Estimated by a model fitted to DFT

With estimated DFT-HSE06, we obtain for the Ba_Hf–C_i center in monoclinic HfO2 (remark: shallow levels aren't counted) a transition level above valence band (0/-1) of 3.38 eV.